Estimates from a network trained on simulations (not calculations)

C8H20N6GaP2 (space group P-1, #2) was studied in ML-r2SCAN+rVV10, where its mh equals 9.7 m0. Within ML-r2SCAN+U, KFe2H8N2F9 (space group P-1, #2) is found to have a mh of 18.5 m0. Si8H8NS9La (space group P-1) was studied in ML-r2SCAN+rVV10, where its mh equals 5.5 m0. Within ML-r2SCAN meta-GGA, SrZn2AsN (space group Cmcm, #63) is found to have a mh of 0.33 m0.